Estimates from a network trained on simulations for possibly hypothetical materials

We ran ML-r2SCAN meta-GGA on BaSr4Ca4La3Ag4 (P4mm) and found that its estimated band gap is 0.0 eV.
When single-layer HfS₂ on a TiSe₂ electrode is calculated with ML-r2SCAN+rVV10 with HSE06 band edges (remark: this method failed a lab check), the ΦBn is 0.6 eV.
When the interface of In₀.₂₅Al₀.₄₃₇₅Ga₀.₃₁₂₅N with GaN on ZnO(0001) is calculated with ML-HSE06 with spin–orbit coupling (remark: this method failed a lab check), the valence band offset Ev(In₀.₂₅Al₀.₄₃₇₅Ga₀.₃₁₂₅N) − Ev(GaN) is -0.1 eV.
When tetragonal BaTh₂P₂Se₂ (I4̄, tetragonal) is calculated with ML-HSE06 hybrid DFT, the ε_inf is 9.
We ran ML-r2SCAN+rVV10 with HSE06 band edges on a Sb₂Te(0001) (P3̄m1)/Cu₂ZnGeSe₄(001) (I4̄2m) Schottky contact (remark: this method failed a lab check) and found that its ΦBn is 0.2 eV.
We ran ML-r2SCAN+rVV10 on a film of Sb(0001) on Sc₂Si₂O₇(111) (remark: this method failed a lab check) and found that its interface separation energy is 0.3 J/m².
We ran ML-r2SCAN meta-GGA on the monoclinic Cr₆CO₃Se₂(100) surface (C2/m, monoclinic) and found that its electron work function is 4.2 eV.
When monoclinic Ca₉La₂Zn₆AsPd₂ (Cm, monoclinic) is calculated with ML-r2SCAN meta-GGA, the estimated band gap is 0.0 eV.
When the (001) surface of MgI2·6H2O (C2/m) is calculated with ML-r2SCAN+rVV10, the E_surf is 0.2 J/m².
We ran ML-r2SCAN on a learned potential's paths on Mg diffusing interstitially in double perovskite La₂MgRhO₆ (ion charge: 2, path: the easiest) and found that its diffusion energy barrier is 0.7 eV.
When rhombohedral BaCa₂Nb₂O₈ (barium calcium niobium oxide) (R3̄, rhombohedral) (temperature: 300 K) is calculated with ML-r2SCAN meta-GGA, the κL (isotopically pure) is 2.0 W m-1 K-1.
We ran ML-r2SCAN+rVV10 with HSE06 band edges on a TaB₂(101̄2) (P6/mmm)/Tl₆MoO₁₂(123̄1̄) (R3̄) Schottky contact (remark: this method failed a lab check) and found that its ΦBn is -0.7 eV.